Estimates, from a fitted model

# ML-estimated fundamental gap [eV]
La₃MgGaS₇: 2.98
YbSb2Se4: 0.63
Cs1.4Rb0.6RuI6: 1.09
Sn₂I₃O₂F₉: 2.75
K2RbVS4: 2.29
K₀.₇Rb₀.₃GaS₂: 3.49
CsMgCO₃F: 7.17
CuGa5S8: 2.57
Cd(In₁₅Se₂₃)₂: 1.72
KAlS₃: 3.06
ZrCoTeSe₆: 0.84
Ag2S3: 1.84
Rb₂NaCeBr₆: 3.19
K₀.₀₆Cs₀.₉₄Br: 6.99
GaCuSe₁.₉₅S₀.₀₅: 1.68
InBi₂ClO₄: 2.40
NaCo5S8 [C2/m]: 0.62
Rb₂AgBiI₄.₄₃Br₁.₅₇: 1.94
B0.95In0.05As: 1.76
Bi₂Se₀.₈₈₂Pd₀.₀₉₈S₀.₇₄Te₁.₂₂: 0.37
Ag₀.₉₄Sr₀.₀₆CrPtO₄: 1.55
AsBrO: 3.47
orthorhombic Ba₃Er₂(PSe₄)₄ [Pbcn, No. 60]: 2.15
W₀.₉₉₅Sm₀.₀₀₅O₃: 2.79